# Machine-learning estimates for possibly hypothetical materials

ML-r²SCAN+rVV10 and r²SCAN run on Sr2SnSe3F2 (I212121, No. 24) finished: integrated intensity of the strongest infrared absorption band = 353 km/mol